# Properties predicted by machine learning (not simulated directly)

When In₅IrSr [P4/mmm] is calculated with ML-r²SCAN, the N(EF) is 0.316 per eV per atom. We ran ML-r2SCAN+rVV10 on BiZrSeS [P2₁/m] and found that its R(650 nm) is 39.3 %. When a neutral Pt vacancy in SrPt2Bi2 [P21/m] (Pt-rich) is calculated with ML-r²SCAN, the unrelaxed E_form is 0.72 eV. When CrCaCsF₆ [Imma] (T = 300 K) is calculated with ML-r2SCAN+U, the median group speed of heat-conducting phonon modes is 2.16 km/s.